Estimated by a model fitted to DFT

crystal, symmetry, case, functional, remark, result
hexagonal GaN, -, Na interstitial next to Cd substituting for Ga, estimated HSE06, shallow levels aren't counted, (+1/0) CTL above the VBM 0.04 eV
rock-salt MgO, -, "As interstitial migration, q=0", ML-estimated r²SCAN, -, migration barrier 0.78 eV
bixbyite O3Y2, -, F interstitial next to S substituting for O, ML-estimated HSE06, -, pairing energy (> 0 is attractive) for S_O^+2 + F_i^-1 -> (S_O-F_i)^+1 1.99 eV
orthorhombic HfO2, No. 29, Na interstitial next to Al substituting for Hf, estimated HSE06, -, pairing energy (> 0 is attractive) for Al_Hf^-1 + Na_i^+1 -> (Al_Hf-Na_i)^0 0.9 eV
zinc-blende SiGe, F-43m, "As on Ge's site next to Sn on Ge's site, an ordered alloy", estimated HSE06, -, pairing energy (> 0 is attractive) for As_Ge^+1 + Sn_Ge^0 -> (As_Ge-Sn_Ge)^+1 0.02 eV
β-Ga2O3, No. 12, Ga self-interstitial next to a missing O atom, ML-estimated HSE06, -, pairing energy (> 0 is attractive) for Fermi level at the host's own trapped hole's level -1.46 eV
zinc-blende TeZn, -, "Si interstitial migration, q=+2", ML-predicted HSE06, -, migration barrier 0.87 eV
α-Al2O3, -, Fe interstitial next to Ge substituting for Al, ML-predicted HSE06, shallow levels aren't counted, (+3/+2) CTL above the VBM 2.63 eV
sinoite (N2OSi2), -, missing N atom next to Sc substituting for Si, ML-estimated HSE06, -, pairing energy (> 0 is attractive) for Sc_Si^+1 + V_N^+1 -> (Sc_Si-V_N)^+2 3.21 eV
monoclinic GaInO4Zn, No. 10, "O self-interstitial next to Si substituting for In, atomically ordered alloy", surrogate HSE06, shallow levels aren't counted, (+2/+1) CTL above the VBM 0.33 eV
quartz-type GeO2, -, Te substituting for O next to N substituting for O, estimated HSE06, shallow levels aren't counted, (+3/+2) CTL above the VBM 0.85 eV
HfSiO4, I41/amd, Cd on Si's site next to S on O's site, ML-estimated HSE06, -, pairing energy (> 0 is attractive) for Cd_Si^0 + S_O^+4 -> (Cd_Si-S_O)^+4 4.91 eV